Surrogate-model predictions for materials that may not exist (not simulated directly):

CdTe4 (space group P3_121) was studied in ML-r2SCAN+rVV10, where its 44 component of the elastic stiffness tensor in Voigt notation equals 16 GPa.